Er12Bi4Au2S9O21 (P-421c), temperature: 300
functional: ML-r²SCAN
average LTC at 300 K excluding isotope scattering, from r2SCAN Boltzmann transport calculations: 1.5 W/m-K

ScIn₅N₆ (C2/m, #12)
functional: ML-r²SCAN
average LTC at 300 K excluding isotope scattering, from r2SCAN Boltzmann transport calculations: 10 W/m-K